Approximate values: calculated results with some random noise added.

If approximate HSE06 is used for indium interstitial migration in bulk 2H-tungsten diselenide (charge state +1) (remark: r2SCAN's barrier changed by -0.24 eV from the smaller supercell to the larger, so it may not be converged in the cell's size), the resulting migration barrier within the (0 0 1) plane is about 1.29 eV.
We consider As migration by the interstitial mechanism in Y2O3 (Ia-3, bixbyite, charge +3), for which the approximate HSE06 3D migration energy barrier Em is 2.3 eV.
The table lists the approximate r2SCAN E(solute at interface) − E(solute in bulk In0.5Ga0.5As) for an interfacial Sn impurity occupying the Al, Ga or In site in the In0.5Al0.5As-on-In0.5Ga0.5As(001) heterostructure (0.72×10¹⁴ per cm²) as about 0.17 eV.
[approximate r2SCAN] The complex binding energy ((Cl(O)–Mg(Zr))′ formed from Cl(O)• + Mg(Zr)′′, > 0 is attractive) for chlorine at the oxygen position adjacent to magnesium at the zirconium position in baddeleyite (zirconium dioxide) is 1.4 eV.
Result for B on C's site next to Cl on C's site in 4H-SiC (P63mc), approximate HSE06 level, acceptor level (0/-1) below Ec: -0.03 eV.
For the selenium–vacancy pair moving on the silicon sublattice in silicon (charge state 0, unpaired electrons: 2) (remark: If the spin changes on the way, to 0 unpaired electrons, the barrier in r2SCAN could be as low as 2.00 eV; If the spin changes on the way, to 0 unpaired electrons, the barrier in HSE06 could be as low as 2.01 eV), the 3D migration energy barrier Em at the approximate HSE06 level of theory is about 2.39 eV.
We consider F as an interstitial at the interface of In0.5Ga0.5P on GaAs(001) (1.56×10¹⁴ per cm²), for which the approximate HSE06 E(solute at interface) − E(solute in bulk In0.5Ga0.5P) is about -0.3 eV.
Density functional theory with approximate LDA (VASP, on a learned potential's structure, mesh ang: 32) puts the mean segregation energy ΔE_seg per point defect for a Σ3(111) grain boundary in Rh with P in hole 1 at about -0.1 eV.
Note on a titanium-site vacancy adjacent to hydrogen at an interstitial site in rutile titania (remark: sensitive to the host's soft mode): complex binding energy ((V(Ti)–H(i))′′′ formed from V(Ti)′′′′ + H(i)•, > 0 is attractive) with approximate HSE06 is about 0.32 eV.
Note that the approximate r2SCAN+rVV10 with HSE06 band edges conduction band discontinuity ΔEc (positive if higher in WSeTe) for the 2D heterostructure WSeTe/CdPSe3 is about 1.0 eV.
System: substitutional Bi on the As site at the In0.25Ga0.75As/GaAs(001) interface (1.56×10¹⁴ per cm²); functional: approximate r2SCAN; dopant energy on the As lattice site in the second GaAs atomic layer from the interface, relative to the primary interface site: about 0.0 eV.
The entry for substitutional Pb on Ge or Si sites at the Si0.5Ge0.5/Si(110) interface (1.19×10¹⁴ per cm²) (remark: the alloy is an ordered stand-in) records the approximate HSE06 E(solute at interface) − E(solute in bulk Si0.5Ge0.5) as -0.03 eV.
Entry for a rhombohedral InGaZnO4(11-20)/orthorhombic Si2N2O(110) junction: approximate r2SCAN+rVV10 with HSE06 band edges conduction band discontinuity ΔEc (positive if higher in InGaZnO4) = about -4.24 eV.
Q: What is the approximate r2SCAN grain-boundary segregation free energy ΔG_seg for Ni alloyed with Au (T = 400 K)? A: -0.5 eV.
The approximate HSE06 functional places the complex binding energy ((Sn(In)–V(P))× formed from Sn(In)• + V(P)′, > 0 is attractive) for tin at the indium position adjacent to a phosphorus-site vacancy in indium(III) phosphide at about 0.88 eV.
